Machine-learning estimates, not calculations

| crystal | symmetry | case | functional | remark | result |
|---|---|---|---|---|---|
| rutile tin dioxide | P42/mnm, #136 | Se-vacancy pair (Se(O)–V(O)) | ML-predicted HSE | shallow levels aren't counted | (4+/2+) charge transition level above the VBM 0.39 eV |
| HfO2 | Pca21 | B on Hf's site next to Ti on Hf's site | ML-predicted HSE | shallow levels aren't counted | (3-/4-) charge transition level above the VBM 5.62 eV |
| HZO | Pc, #7 | N-Ti pair (N(O)–Ti(Zr)), modeled as an ordered alloy | ML-predicted HSE | shallow levels aren't counted | (+/-) charge transition level above the VBM 2.1 eV |
| rock-salt magnesium oxide | - | Zn-vacancy pair (Zn(Mg)–V(Mg)) | ML-HSE | shallow levels aren't counted | (0/-) charge transition level above the VBM 1.21 eV |
| c-indium oxide | - | Ca-vacancy pair (Ca(In)–V(In)) | estimated HSE | shallow levels aren't counted | (0/-) charge transition level above the VBM 1.48 eV |
| diamond cubic silicon | Fd-3m, #227 | K-Re pair (K(Si)–Re(Si)) | ML-HSE | shallow levels aren't counted | (+/0) charge transition level above the VBM 0.74 eV |
| BN | F-43m | Be on B's site next to Li on B's site | ML-estimated HSE | shallow levels aren't counted | (+/0) charge transition level above the VBM 0.15 eV |
| zincite (zinc oxide) | - | Al-C pair (Al(Zn)–C(Zn)) | estimated HSE | shallow levels aren't counted | (3+/+) charge transition level above the VBM 1.82 eV |
| cubic boron arsenide | F-43m, #216 | Si-F pair (Si(As)–F(i)) | ML-HSE | shallow levels aren't counted | (0/2-) charge transition level above the VBM 1.25 eV |
| 4H-SiC | P63mc | Au on Si's site next to N on C's site | estimated HSE | shallow levels aren't counted | (+/0) charge transition level above the VBM 0.24 eV |
| sinoite (disilicon dinitride oxide) | - | Fe-Cr pair (Fe(Si)–Cr(i)) | ML-estimated HSE | shallow levels aren't counted | (-/2-) charge transition level above the VBM 5.48 eV |
| ceria (CeO2) | Fm-3m | Ca on Ce's site next to interstitial Ce | ML-HSE | shallow levels aren't counted | (0/-) charge transition level above the VBM 3.46 eV |
| 2H-WS2 | P63/mmc | Sc on W's site next to Ti on W's site | surrogate HSE | shallow levels aren't counted | (-/2-) charge transition level above the VBM 0.58 eV |
| wurtzite beryllium oxide | P63mc, #186 | Li-K pair (Li(Be)–K(i)) | ML-predicted HSE | shallow levels aren't counted | (0/2-) charge transition level above the VBM 9.2 eV |
| β-silicon nitride | - | Ca-Mg pair (Ca(Si)–Mg(Si)) | surrogate HSE | shallow levels aren't counted | (-/2-) charge transition level above the VBM 1.77 eV |
| m-zirconia | - | Mn-N pair (Mn(i)–N(i)) | ML-estimated HSE | shallow levels aren't counted | (+/0) charge transition level above the VBM 2.89 eV |
| wurtzite aluminum nitride | - | P-Y pair (P(N)–Y(Al)) | surrogate HSE | shallow levels aren't counted | (4+/3+) charge transition level above the VBM 0.34 eV |
| zircon-type hafnium silicate | - | C-Se pair (C(O)–Se(O)) | surrogate HSE | shallow levels aren't counted | (0/2-) charge transition level above the VBM 4.14 eV |
| α-quartz SiO2 | P3221 | C on O's site next to Li on Si's site | ML-predicted HSE | shallow levels aren't counted | (-/3-) charge transition level above the VBM 6.3 eV |
| hexagonal lanthanum oxide | P-3m1, #164 | Al-P pair (Al(La)–P(O)) | ML-estimated HSE | shallow levels aren't counted | (7+/5+) charge transition level above the VBM 1.42 eV |
| cuprite (cuprous oxide) | - | Ga-P pair (Ga(Cu)–P(Cu)) | surrogate HSE | shallow levels aren't counted | (+/0) charge transition level above the VBM 1.31 eV |
| zinc-blende SiGe | - | N-Pt pair (N(Si)–Pt(Ge)), modeled as an ordered alloy | ML-estimated HSE | shallow levels aren't counted | (0/-) charge transition level above the VBM 0.4 eV |
| zinc-blende indium phosphide | F-43m, #216 | Ga-Se pair (Ga(P)–Se(P)) | ML-HSE | shallow levels aren't counted | (+/0) charge transition level above the VBM 0.6 eV |
| theta-alumina | C2/m, #12 | Zn-Zr pair (Zn(Al)–Zr(Al)) | ML-estimated HSE | shallow levels aren't counted | (0/-) charge transition level above the VBM 5.89 eV |